Surrogate-model predictions

## PbTe(111) [Fm-3m] on a CuGaSe2(101) [I-42d] substrate
ML-r²SCAN+rVV10 with HSE06 band edges results
valence offset (film less substrate): 0.46 eV

## AgGaS2(101) [I-42d] on an AlAs(110) [F-43m] substrate
ML-r²SCAN+rVV10 with HSE06 band edges results
valence offset (film less substrate): -0.56 eV

## ZnSnO3(11-20) [R3c] on an OsAs2(010) [Pnnm] substrate
ML-r²SCAN+rVV10 with HSE06 band edges results
valence offset (film less substrate): -2.07 eV

## BaMg2Sb2(0001) [P-3m1] on a Ba2OTe(001) [P4/nmm] substrate
ML-r²SCAN+rVV10 with HSE06 band edges results
valence offset (film less substrate): 1.25 eV

## AlNbO4(20-1) [C2/m] on a Zr3GeO8(101) [I-42m] substrate
ML-r²SCAN+rVV10 with HSE06 band edges results
valence offset (film less substrate): 0.50 eV

## P4/nmm BaHBr(001) on Fm-3m Rb2O(110), fit 4
ML-r²SCAN+rVV10 with HSE06 band edges results
valence offset (film less substrate): -2.42 eV

## RbCaF3(110) [Pm-3m] on a SiB3(010) [Imma] substrate
ML-r²SCAN+rVV10 with HSE06 band edges results
valence offset (film less substrate): -5.28 eV

## La2O2S(0001) [P-3m1] on an Ag2BaSnSe4(100) [I222] substrate, lattice match 2
ML-r²SCAN+rVV10 with HSE06 band edges results
valence offset (film less substrate): -1.58 eV

## CuScS2(11-20) [P3m1] on a SiO2(10-10) [P3_221] substrate
ML-r²SCAN+rVV10 with HSE06 band edges results
valence offset (film less substrate): 3.68 eV

## Fm-3m Mg2Ge(110) on C2/m Sb2AsS2(20-1)
ML-r²SCAN+rVV10 with HSE06 band edges results
valence offset (film less substrate): 0.29 eV

## BN(0001) [P6_3/mmc] on an IrP3(100) [Im-3] substrate
ML-r²SCAN+rVV10 with HSE06 band edges results
valence offset (film less substrate): -1.72 eV

## F-43m ZnTe(100) on P42/mnm SnO2(100)
ML-r²SCAN+rVV10 with HSE06 band edges results
valence offset (film less substrate): 3.28 eV

## CsO(011) [Immm] on a BaNiO3(11-20) [P6_3/mmc] substrate
ML-r²SCAN+rVV10 with HSE06 band edges results
valence offset (film less substrate): 2.14 eV

## R-3m Ba3P2O8(0001) on R-3c Al2O3(0001), fit 2
ML-r²SCAN+rVV10 with HSE06 band edges results
valence offset (film less substrate): 0.15 eV

## ZrO2(110) [Pca2_1] on a CuInSe2(110) [I-42d] substrate
ML-r²SCAN+rVV10 with HSE06 band edges results
valence offset (film less substrate): -2.95 eV

## Cu3TaS4(110) [P-43m] on a MgSiN2(010) [Pna2_1] substrate
ML-r²SCAN+rVV10 with HSE06 band edges results
valence offset (film less substrate): 0.95 eV

## MgGeP2(001) [I-42d] on a La2Si2O7(001) [P2_1/c] substrate
ML-r²SCAN+rVV10 with HSE06 band edges results
valence offset (film less substrate): 3.17 eV

## NdOBr(001) [P4/nmm] on a ZnO(10-10) [P6_3mc] substrate
ML-r²SCAN+rVV10 with HSE06 band edges results
remark: 4f levels left out
valence offset (film less substrate): -1.15 eV

## Pnma YF3(101) on R-3m Ca2AsI(10-14)
ML-r²SCAN+rVV10 with HSE06 band edges results
valence offset (film less substrate): -6.64 eV

## GaSb(110) [F-43m] on a HfS2(0001) [P-3m1] substrate
ML-r²SCAN+rVV10 with HSE06 band edges results
valence offset (film less substrate): 1.72 eV

## LiBr(100) [Fm-3m] on a SiS2(010) [Ibam] substrate
ML-r²SCAN+rVV10 with HSE06 band edges results
valence offset (film less substrate): 0.07 eV

## KBr(100) [Fm-3m] on a ZnO(10-10) [P6_3mc] substrate
ML-r²SCAN+rVV10 with HSE06 band edges results
valence offset (film less substrate): -0.89 eV

## SrO(100) [Fm-3m] on a CsF(110) [Fm-3m] substrate, lattice match 2
ML-r²SCAN+rVV10 with HSE06 band edges results
valence offset (film less substrate): 2.77 eV

## F-43m CuI(110) on Pnna GeAsSe(001)
ML-r²SCAN+rVV10 with HSE06 band edges results
valence offset (film less substrate): 0.80 eV